Rough figures, taken from calculations and perturbed at random

When the N interstitial in Mo (Im-3m) (bcc) is calculated with approximate r2SCAN, the migration barrier (in all three dimensions) is 0.7 eV.
We ran approximate HSE06 on migration of interstitial tantalum in Al2O3 (C2/m) (θ-phase, charge +2, unpaired electrons: 1) and found that its migration barrier (along [0 0 1]) is 1.74 eV.
We ran approximate r2SCAN on interstitial C atoms in C54 TiSi2 and found that its hopping barrier for long-range diffusion (along [1 0 0]) is 0.97 eV.
We ran approximate r2SCAN on molybdenum migration by the interstitial mechanism in HfO2 (Pca21) (polar orthorhombic, charge +2) (remark: If the spin changes on the way, to 2 unpaired electrons, the barrier in r2SCAN could be as low as 2.79 eV; If the spin changes on the way, to 2 unpaired electrons, the barrier in HSE06 could be as low as 2.98 eV) and found that its migration barrier (along [1 0 0]) is 2.99 eV.
When the +5 state of As interstitial in tetragonal SrTiO3 is calculated with approximate HSE06, the hopping barrier for long-range diffusion (in all three dimensions) is 1.72 eV.
When Ca atom at an interstitial site [+2] in Hf0.5Zr0.5O2 in hafnia's polar orthorhombic form, with Hf and Zr in alternate (001) planes is calculated with approximate HSE06 (remark: r2SCAN's barrier changed by +0.34 eV from the smaller supercell to the larger, so it may not be converged in the cell's size), the diffusion barrier (along [1 0 0]) is 2.46 eV.
When interstitially diffusing Cr in the +3 charge state in In2O3 (Ia-3) (bixbyite, unpaired electrons: 3) is calculated with approximate r2SCAN (remark: r2SCAN's barrier changed by -0.30 eV from the smaller supercell to the larger, so it may not be converged in the cell's size), the migration enthalpy (in all three dimensions) is 1.62 eV.
We ran approximate r2SCAN on the F interstitial in charge state -1 in AlAs (F-43m) (zinc-blende) and found that its diffusion barrier (in all three dimensions) is 1.53 eV.
We ran approximate r2SCAN on diffusing Mn interstitials in the +3 charge state in Sc2O3 (bixbyite, unpaired electrons: 4) and found that its migration barrier (in all three dimensions) is 1.07 eV.
When Na on interstitial sites in the +1 charge state in wurtzite GaN is calculated with approximate HSE06, the long-range migration barrier (along [0 0 1]) is 2.56 eV.
We ran approximate r2SCAN on Pt_Ta–V_Ta pair in TaC (rock-salt) (remark: The search reached its limit of time before it had tried every likely hop, so a lower path is likelier than usual; The lowest form has the vacancy as far from the guest as the definition allows, so they may repel, and be kept together only by the definition) and found that its hopping barrier for long-range diffusion (in all three dimensions) is 3.98 eV.
We ran approximate r2SCAN on interstitial Cl, q = -1 in CdTe (zinc-blende) and found that its migration energy (in all three dimensions) is 0.33 eV.
When the +1 state of Sb interstitial in SiGe (F-43m) (ordered zinc-blende) is calculated with approximate HSE06 (remark: In r2SCAN a form with the displaced host atom further from the guest, or the host further rearranged, lies up to 0.2 eV below the lowest compact form; In r2SCAN the search met a form with two or more host atoms on other elements' sites, 1.3 eV under the path's top), the migration energy (in all three dimensions) is 1.22 eV.
We ran approximate r2SCAN on substitutional C on the O sublattice diffusing with a O vacancy in charge state -2 in HfSiO4 (zircon-type) (remark: At the highest saddle the closed shell isn't the lowest electronic state) and found that its migration barrier (along [0 1 0]) is 4.44 eV.
When the +1 state of Au_i in Si2N2O (Cmc21) (orthorhombic) is calculated with approximate r2SCAN, the hopping barrier for long-range diffusion (along [0 0 1]) is 0.09 eV.
When mobile interstitial Cr, q = +3 in quartz-type GeO2 (unpaired electrons: 3) is calculated with approximate r2SCAN, the diffusion barrier (along [0 0 1]) is 0.89 eV.